According to ML-r2SCAN+rVV10, tetragonal CdSn₂ (I4₁22, no. 98) has a rms Fermi velocity of 5.96 ×10⁵ m/s.

According to ML-r2SCAN, cubic CsBaC₃ClF₉ (P2₁3, no. 198) has a distance to the next valence band of 0.000 eV.